CsCoF6 in No. 148
functional: ML-r²SCAN+U
electron effective mass m*: 31 m_0

C12H10InO3Mg in P21
functional: ML-r²SCAN+rVV10
electron effective mass m*: 5.5 m_0

Te6H6AgClN4O4 in No. 2
functional: ML-r²SCAN+rVV10
electron effective mass m*: 1.21 m_0

Rb2SrPuSe4 in No. 10
functional: ML-r²SCAN+rVV10
electron effective mass m*: 8.8 m_0

LaBiSe3 in Cmcm
functional: ML-r²SCAN+rVV10
electron effective mass m*: 0.42 m_0

RbScGeCl6 in P312
functional: ML-r²SCAN+rVV10
electron effective mass m*: 16.4 m_0

NaGdNiO3 in No. 63
functional: ML-r²SCAN+U
electron effective mass m*: 3.8 m_0

Si3Mn5O16 in Cm
functional: ML-r²SCAN+U
electron effective mass m*: 5.6 m_0

(H3O)F·H2O in P21/c
functional: ML-r²SCAN+rVV10
electron effective mass m*: 0.56 m_0

Rb4CaSi2Se6 in No. 5
functional: ML-r2SCAN
electron effective mass m*: 0.82 m_0

Ba3Li2Zr4H6Cl30 in P-1
functional: ML-r²SCAN+rVV10
electron effective mass m*: 14.8 m_0

K2CuO2 in No. 19
functional: ML-r2SCAN
electron effective mass m*: 17.6 m_0

AgGa3As2Te2 in No. 115
functional: ML-r²SCAN+rVV10
electron effective mass m*: 0.073 m_0

PbCu12Zn6Ge5S24 in No. 1
functional: ML-r2SCAN
electron effective mass m*: 0.248 m_0

SrBiAlO4 in Cmcm
functional: ML-r2SCAN
electron effective mass m*: 0.54 m_0

C5H3BrO2 in No. 14
functional: ML-r²SCAN+rVV10
electron effective mass m*: 4.8 m_0

C10H9BrN2O3 in No. 2
functional: ML-r²SCAN+rVV10
electron effective mass m*: 7.2 m_0

RbLi2Sc3P2H8O14 in No. 10
functional: ML-r²SCAN+rVV10
electron effective mass m*: 10.9 m_0

Cs2TcBr5Cl in No. 107
functional: ML-r²SCAN+rVV10
electron effective mass m*: 3.4 m_0

Sr3PdUSe6 in No. 167
functional: ML-r²SCAN+rVV10
electron effective mass m*: 7.9 m_0

Mg2RuO4 in P4122
functional: ML-r2SCAN
electron effective mass m*: 11.0 m_0

BaLaAgS3 in No. 62
functional: ML-r2SCAN
electron effective mass m*: 0.94 m_0

LuGaF6 in No. 148
functional: ML-r2SCAN
electron effective mass m*: 0.57 m_0

K4ZnSi2O7 in No. 2
functional: ML-r2SCAN
electron effective mass m*: 0.50 m_0

ZnAu2Se2 in No. 12
functional: ML-r²SCAN+rVV10
electron effective mass m*: 0.32 m_0

strontium fluorotitanate in No. 166
functional: ML-r2SCAN
electron effective mass m*: 10.6 m_0

C4H6N11NaO2 in I4122
functional: ML-r²SCAN+rVV10
electron effective mass m*: 8.3 m_0

Sr5As4 in Cmce
functional: ML-r²SCAN+rVV10
electron effective mass m*: 1.15 m_0

Pd(TaF6)2 in No. 119
functional: ML-r²SCAN+rVV10
electron effective mass m*: 13.3 m_0

Cl4H16In2N2S7Sb2 in No. 15
functional: ML-r²SCAN+rVV10
electron effective mass m*: 1.48 m_0

UOIBr2 in No. 12
functional: ML-r²SCAN, without spin-orbit coupling, over all directions
electron effective mass m*: 14.0 m_0

BAsO3Se in No. 157
functional: ML-r2SCAN
electron effective mass m*: 0.65 m_0